Mo2B(001) (I4/mcm)/Sr3Sn2O7(100) (Cmcm) Schottky contact / ML-r2SCAN+rVV10 with HSE06 band edges (remark: this method failed a lab check) / Schottky barrier Φ_n -0.15 eV
Fm-3m Pb(111) on P63/mmc MoTe2(0001) / ML-r2SCAN+rVV10 with HSE06 band edges (remark: this method failed a lab check) / Schottky barrier Φ_n 0.29 eV
Au(100) (Fm-3m)/Ba4Sb2O(001) (I4/mmm) Schottky contact / ML-r2SCAN+rVV10 with HSE06 band edges (remark: this method failed a lab check) / Schottky barrier Φ_n 0.34 eV
Ni3P(110) (I-4)/BeO(10-10) (P63mc) Schottky contact / ML-r2SCAN+rVV10 with HSE06 band edges (remark: this method failed a lab check) / Schottky barrier Φ_n 5.24 eV
LuMg(100) (Pm-3m)/KZnF3(100) (Pm-3m) Schottky contact / ML-r2SCAN+rVV10 with HSE06 band edges (remark: this method failed a lab check) / Schottky barrier Φ_n 0.87 eV
NdGa2(0001) (P6/mmm)/GaPO4(0001) (P3121) Schottky contact / ML-r2SCAN+rVV10 with HSE06 band edges (remark: this method failed a lab check; 4f levels left out) / Schottky barrier Φ_n 1.39 eV
TmMg(110) (Pm-3m)/CaWO4(001) (I41/a) Schottky contact / ML-r2SCAN+rVV10 with HSE06 band edges (remark: this method failed a lab check; 4f levels left out) / Schottky barrier Φ_n 0.61 eV
Dy(0001) (P63/mmc)/YInO3(11-20) (P63cm) Schottky contact / ML-r2SCAN+rVV10 with HSE06 band edges (remark: this method failed a lab check; 4f levels left out) / Schottky barrier Φ_n -0.03 eV